Machine-learning estimates, not calculations

Formula	Functional	Remark	Work per unit area to separate the interface into two free surfaces [J m⁻²]
Hf5Si3(10-11) (P63/mcm) on top of TbVO4(100) (I41/amd)	ML-predicted r2SCAN+rVV10	this method failed a lab check: work of separation	2.08
HfB2(10-11) (P6/mmm) on top of YSi2(10-11) (P6/mmm)	ML-predicted r2SCAN+rVV10	-	2.27
I4/mmm Ba2ZnN2(001) on Fm-3m PbTe(100)	ML-predicted r2SCAN+rVV10	-	0.58
ZrRh3(111) (Pm-3m) on top of Ag2BaS2(0001) (P-3m1)	ML-predicted r2SCAN+rVV10	this method failed a lab check: work of separation	1.77